Output of a DFT surrogate

Mg2S2Cl3 in P-1, (110) surface | an ML model of the study of adsorption in HSE06 (starting from r2SCAN's structures) | E$_{ads}$ of CO (HSE06): -0.3 eV
MoSe$_{2}$(0001) [P6$_{3}$/mmc] on a La$_{3}$TaO$_{7}$(110) [Cmcm] substrate | ML-r2SCAN+rVV10 with HSE06 band edges | ΔE$_{v}$ (MoSe$_{2}$ relative to La$_{3}$TaO$_{7}$): 0.4 eV
Rb$_{2}$F in P6$_{3}$/mmc | ML-r²SCAN | predicted band gap E$_{g}$: 0.0 eV
Pu$_{2}$Fr$_{2}$O$_{7}$ in C2/m | ML-r2SCAN+U | predicted band gap E$_{g}$: 1.2 eV
Co$_{7}$Mn$_{21}$Hf$_{4}$N$_{29}$ in I-42m, (100) face | ML-r²SCAN | surface energy: 1.5 J/m^2
Na$_{3}$Rb$_{3}$As$_{2}$S$_{8}$ in C2/c, pair of As_Na and Na_As antisite defects, charge: 0 | ML-r²SCAN | antisite pair formation energy (nearby sites): 1.9 eV
HfSb in P-6m2, (0001) face | ML-r2SCAN+rVV10 | surface energy: 1.5 J/m^2
IBrN$_{2}$O$_{4}$F$_{8}$ in Pm | ML-r2SCAN+rVV10 | shear modulus: 7 GPa
Ga$_{4}$Am$_{2}$Ra$_{6}$O$_{15}$ in Cc | ML-DD-RSH-CAM with spin-orbit coupling | predicted band gap E$_{g}$: 4.2 eV
largely disordered PtY/HfSiO$_{4}$ interface, interfacial oxygen 2 nm⁻² | ML-r²SCAN (remark: a learned potential made the glass; this method failed a lab check) | effective gate work function φ$_{m}$,eff: 3.8 eV
Bi$_{4}$InTlSe$_{2}$S$_{5}$ in P1 | ML-r²SCAN | ε$_{elec}$ from r2SCAN: 13
PtKCsSe$_{2}$ in Imm2 | ML-r2SCAN+rVV10 | shear modulus: 17 GPa
Be$_{3}$LiNaO$_{4}$ in I4/m, Na diffusion via vacancies, ion charge: 2, path: the easiest | ML-r2SCAN on a learned potential's paths | migration energy ΔE$_{m}$: 0.8 eV
amorphous N$_{32}$W$_{68}$ | ML-r²SCAN (remark: a learned potential made the glass) | formation energy: 0.1 eV atom⁻¹
ZrAlMnO$_{5}$ in I4/mmm, (301) face | ML-RPBE | E$_{ads}$(C) from RPBE: 4.0 eV
NaTl3Cu4Te2O12 in C2/m | ML-r²SCAN | hole mass: 5 m_0
SrNb2O4 in Pbcm, La on Sr's site | an ML model of the study of a defect (r2SCAN, against HSE06's band edges) (remark: further charges may be stable) | mid-gap defect formation energy in the most favourable chemical-potential limit: 0.7 eV
Li in P6$_{3}$/mmc, isolated Ru solute atom | ML-r²SCAN | solution energy referenced to the solute's elemental chemical potential: 0.7 eV
In$_{3}$V$_{4}$GeO$_{16}$ in I4$_{1}$/a | ML-GW (G0W0 from r2SCAN) | predicted band gap E$_{g}$: 1.4 eV
amorphous Si–B–N–H (9 at.% Si, 10 at.% B, 28 at.% N and 53 at.% H, mass density 2.261 g cm⁻³) | ML-r2SCAN+rVV10 (remark: a learned potential made the glass) | formation energy: -0.5 eV atom⁻¹
Tl(0001) on ThO2(110) (fluorite structure) | ML-r2SCAN+rVV10 with HSE06 band edges | Schottky barrier to the conduction band: 3.0 eV
Sr2CoN in P4/mmm | ML-r2SCAN, quasi-harmonic to first order | r²SCAN orientation-averaged coefficient of linear thermal expansion at 300 K: 11 ppm/°C
amorphous Si58Al15B14Sr13 oxynitride with 47% N | ML-r2SCAN+rVV10 (remark: a learned potential made the glass) | formation energy: -2.1 eV atom⁻¹
amorphous Ti82Pt10Hf8 oxide | ML-r2SCAN+rVV10 (remark: a learned potential made the glass) | mass density ρ$_{m}$: 5.0 g cm⁻³
BiCu$_{2}$Mg in Fm-3m | ML-r²SCAN | plasma energy ħω_p: 6.7 eV
Al$_{3}$V/ZrO$_{2}$ interface | ML-r²SCAN (remark: a learned potential made the glass; this method failed a lab check) | effective gate work function φ$_{m}$,eff: 3.7 eV
AlBaGe$_{3}$ in Fmm2, neutral point defect V$_{\mathrm{Ba}}$, Ba-rich limit | ML-r²SCAN | E$_{form}$: 3.3 eV
largely disordered Be$_{3}$Ni/ZrO$_{2}$ interface | ML-r²SCAN (remark: a learned potential made the glass) | work of separation with slabs frozen at the interface geometry: 3.5 J/m^2
InCu$_{2}$Sr$_{2}$ in Fdd2 | ML-r²SCAN | bulk resistivity at room temperature: 58 μΩ·cm
Mg3SnP2Se2 in P1 | ML-r2SCAN+rVV10 | hole mass: 0.9 m_0
amorphous As$_{7}$H$_{14}$N$_{29}$Si$_{50}$ (mass density 2.494 g cm⁻³) | ML-r2SCAN+rVV10 (remark: a learned potential made the glass) | Young modulus: 134 GPa
MgI$_{2}$(01-11) [P-3m1] on a TlInS$_{2}$(0001) [P6$_{3}$/mmc] substrate | ML-r2SCAN+rVV10 with HSE06 band edges | ΔE$_{v}$ (MgI$_{2}$ relative to TlInS$_{2}$): -2.2 eV